A machine-learned model estimated all of the following values to approximate the stated functional; they are not calculations or measurements. Some random noise has been added.

With the estimated DFT-HSE06 functional, the binding energy (energy released when two neutral defects form a neutral pair) for a pair of adjacent defects in ML WS2 comprising Li substituting for W and substitutional Bi on the S site works out to 1.3 eV.
For the Eb for neutral pair from neutral constituents (positive = bound) for Ti at an interstitial site adjacent to a Te-for-As substitution in cubic BAs, the estimated DFT-HSE06 value is about 0.6 eV.
Within the estimated DFT-HSE06 approximation, the pairing energy (> 0 is attractive) for neutral defects for B on Ga's site next to interstitial O in InGaZnO4 (P2/m, an ordered alloy) takes the value 0.8 eV.
In the estimated DFT-HSE06 description of Ni on N's site next to interstitial S in Si2N2O (Cmc21), the pair binding energy (neutral defects, isolated defects minus complex) is 1.51 eV.
What does estimated DFT-HSE06 give for the pairing energy (neutral pair from neutral constituents, energy cost of separating the pair) of Cu on B's site next to interstitial Al in h-BN? 8.8 eV.
The estimated DFT-HSE06 number for the complex binding energy (positive if bound) for neutral pair from neutral constituents of In on Hf's site next to interstitial Nb in HfO2 (Pca21) is 5.1 eV.
Within the estimated DFT-HSE06 approximation, the E_b (isolated defects minus complex) for neutral pair from neutral constituents for a boron–manganese defect pair (B_i–Mn_i) in cubic boron monoarsenide takes the value 1.44 eV.
According to estimated DFT-HSE06, the complex binding energy (energy released on pairing) for neutral defects for the (Zn_i–Se_Te) defect complex in zinc blende CdTe equals about 0.6 eV.
For a vacancy on the La sublattice neighboring Fe at an interstitial site (V_La–Fe_i) in hexagonal La2O3 (P-3m1, no. 164), estimated DFT-HSE06 gives the binding energy E_b (positive means attraction) for neutral pair from neutral constituents as 6.0 eV.
Estimated DFT-HSE06 predicts the association energy (positive = bound) for neutral pair from neutral constituents for interstitial Cu next to interstitial vanadium in ceria (CeO2) (Fm-3m) to be about 0.96 eV.
With estimated DFT-HSE06, the pair binding energy (neutral defects, positive if bound) for a Li interstitial next to a S interstitial (Li_{i}–S_{i}) in B3 AlAs is about 1.18 eV.
